Learned estimates of DFT results for possibly hypothetical materials:

cubic GaHO (F-43m, no. 216) was studied in ML-r²SCAN, where its energy-harvesting figure of merit FOM_max equals 1.2 GPa. orthorhombic CuSO<sub>3</sub> (Pmc2<sub>1</sub>, no. 26) was studied in ML-r²SCAN, where its energy-harvesting figure of merit FOM_max equals 1.9 GPa. Within ML-r²SCAN, SrZnAl2S5 (Pna21) is found to have an energy-harvesting figure of merit FOM_max of 0.7 GPa. Within ML-r²SCAN, KZn4Ga4ClO14 (C2) is found to have an energy-harvesting figure of merit FOM_max of 2.8 GPa. Within ML-r2SCAN+rVV10 and r2SCAN, tetragonal Ca<sub>4</sub>SbAsO (I4mm, no. 107) is found to have an energy-harvesting figure of merit FOM_max of 0.8 GPa. tetragonal ordered Hg<sub>0.5</sub>Cd<sub>0.5</sub>Se (I-42d, no. 122) was studied in ML-r²SCAN, where its energy-harvesting figure of merit FOM_max equals 0.9 GPa. Within ML-r²SCAN, La5Y11O24 (P1) is found to have an energy-harvesting figure of merit FOM_max of 0.1 GPa. SrBe4SnGeAs6 (C2) was studied in ML-r²SCAN, where its energy-harvesting figure of merit FOM_max equals 0.5 GPa.